Calculated results with some random noise added

| compound | system | functional | remark | complex binding energy, C_O(+5) + F_i(-1) → C_O–F_i(+4) [eV] |
|---|---|---|---|---|
| m-HfO2 | nearest-neighbour configuration of the F interstitial and a single C atom replacing O | approximate HSE06 | C_O–F_i(+4) can rearrange into a lower defect; C_O–F_i can rearrange into a lower defect; F_i can rearrange into a lower defect | 3.02 |